In0.8125Al0.1875As0.25P0.75/In0.625Al0.375As on InP(001); ML-HSE06+SOC (remark: this method failed a lab check); hole barrier from the first layer into the second: -0.24 eV
junction between Si and Al0.625Ga0.375As0.25Sb0.75, pseudomorphic on GaAs0.125Sb0.875(001); ML-HSE06+SOC (remark: this method failed a lab check); hole barrier from the first layer into the second: 0.01 eV
junction between Ge and In0.6875Ga0.3125As0.1875P0.8125, pseudomorphic on InSb(110); ML-HSE06+SOC (remark: this method failed a lab check); hole barrier from the first layer into the second: 0.67 eV
junction between Ga0.875In0.125Sb and AlSb, pseudomorphic on GaAs(001); ML-HSE06+SOC (remark: this method failed a lab check); hole barrier from the first layer into the second: 0.54 eV
junction between GaP0.875As0.125 and AlP0.0625As0.9375, pseudomorphic on Ge(001); ML-HSE06+SOC (remark: this method failed a lab check); hole barrier from the first layer into the second: 0.38 eV
junction between Ga0.1875In0.8125As and Al0.1875In0.8125As, pseudomorphic on In0.625Al0.375P(001); ML-HSE06+SOC (remark: this method failed a lab check); hole barrier from the first layer into the second: 0.10 eV
junction between Zn0.5Mg0.5Se0.75Te0.25 and GaSb0.75As0.25, pseudomorphic on In0.5Al0.5As(001); ML-HSE06+SOC (remark: this method failed a lab check); hole barrier from the first layer into the second: -1.57 eV
junction between ZnSe and Ga0.0625In0.9375P, pseudomorphic on AlAs(001); ML-HSE06+SOC (remark: this method failed a lab check); hole barrier from the first layer into the second: -0.55 eV
junction between Ga0.625In0.375As and In0.5Ga0.5As0.5Sb0.5, pseudomorphic on GaSb(001); ML-HSE06+SOC (remark: this method failed a lab check); hole barrier from the first layer into the second: -0.11 eV
junction between Ga0.5In0.5P and MgS, pseudomorphic on InP(001); ML-HSE06+SOC (remark: this method failed a lab check); hole barrier from the first layer into the second: 1.95 eV
junction between In0.4375Ga0.5625As0.4375Sb0.5625 and AlSb0.75As0.25, pseudomorphic on InP(001); ML-HSE06+SOC (remark: this method failed a lab check); hole barrier from the first layer into the second: 0.40 eV
GaAs0.375Sb0.625/Zn0.1875Mg0.8125Se on In0.82Al0.18As(001); ML-HSE06+SOC (remark: this method failed a lab check); hole barrier from the first layer into the second: 2.04 eV
junction between In0.0625Al0.9375As0.3125P0.6875 and Ga0.75Al0.25As, pseudomorphic on GaAs(001); ML-HSE06+SOC (remark: this method failed a lab check); hole barrier from the first layer into the second: -0.62 eV
junction between AlP0.1875As0.8125 and GaP0.5625As0.4375, pseudomorphic on GaAs(001); ML-HSE06+SOC (remark: this method failed a lab check); hole barrier from the first layer into the second: -0.50 eV
junction between GaP0.1875As0.8125 and GaAs, pseudomorphic on GaAs0.0625P0.9375(001); ML-HSE06+SOC (remark: this method failed a lab check); hole barrier from the first layer into the second: -0.11 eV
Al0.3125Ga0.6875As0.5625P0.4375/In0.375Ga0.625As0.25P0.75 on InP(001); ML-HSE06+SOC (remark: this method failed a lab check); hole barrier from the first layer into the second: 0.04 eV